Machine-learning estimates, not calculations

A defect pair of a substitutional F impurity at the N site and an interstitial vanadium atom in wurtzite gallium mononitride (P6₃mc) was studied in estimated hybrid DFT (HSE06) (remark: shallow levels aren't counted), where its (4+/3+) level's depth below the conduction band minimum equals 1.97 eV.
The +2 state of Sn(Si) diffusing via V(Si) in SiC (4H) was studied in ML-HSE06, where its migration enthalpy equals 6.22 eV.
Vacancy-mediated niobium diffusion in CaF2 (Fm-3m) (fluorite-type, on Ca's site, paired with a vacancy of Ca, charge +1) was studied in estimated r2SCAN, where its rate-limiting migration barrier equals 2.93 eV.
Ga interstitial in the +3 charge state in WS2 (P63/mmc) (bulk 2H) was studied in surrogate r2SCAN, where its hopping barrier for long-range diffusion equals 1.14 eV.
Within ML-r2SCAN, iron migration by the interstitial mechanism in YOF (R-3m) (rhombohedral, charge 0) is found to have a migration barrier of 1.63 eV.
Within ML-r2SCAN, Re_Cd–V_Cd pair carrying total charge +1 in zinc-blende CdTe is found to have a long-range migration barrier of 1.78 eV.
Hf on the Mo sublattice and P occupying one S site side by side in bulk 2H-MoS2 was studied in ML-HSE06 (remark: shallow levels aren't counted), where its transition level above valence band (-2/-3) equals 1.23 eV.
A Mn_Zr substitution paired with a C_i interstitial in monoclinic ZrO2 was studied in surrogate HSE06, where its binding energy in the neutral charge state equals 2.92 eV.
N replacing a S atom beside C at a Zn site in zinc-blende ZnS was studied in ML-HSE06, where its complex binding energy, C_Zn(+2) + N_S(-1) → C_Zn–N_S(+1) equals 1.98 eV.
Within surrogate HSE06, a nearest-neighbor pair of a H_i interstitial and a barium atom occupying an aluminum site in zinc-blende AlAs (F-43m) is found to have a binding energy (positive if they attract) (Ba_Al(-1) + H_i(+1) → Ba_Al–H_i(0)) of 1.1 eV.
A complex of As in place of one O atom and a N interstitial in monoclinic HfO2 (P21/c) was studied in ML-HSE06 (remark: shallow levels aren't counted), where its depth of the 0/-2 level below the CBM equals 2.37 eV.
Within ML-HSE06, an interstitial Mn atom adjacent to the Ag-on-Al substitution in θ-Al2O3 is found to have a binding energy, neutral complex from neutral partners of 6.47 eV.